Neural-network predictions for real and hypothetical materials

Compound; Symmetry; Method; Remark; Highest zone-center phonon [cm-1]
rhombohedral Ca2Hf7S16; R-3; ML-PBE0; without LO-TO splitting; 366
rhombohedral LaCu5Sn6O6; R-3m; ML-r2SCAN; without LO-TO splitting; 593